{"compound": "trigonal Rh7Pt3Ga2", "space_group": "P-3m1", "method": "ML-DFT-r2SCAN", "estimated E_g [eV]": 0.00}